| formula | space group | functional | vibrational free energy (50 K) [meV/atom] |
|---|---|---|---|
| Gd12SnO20 | I23 | ML-r2SCAN | 53.9 |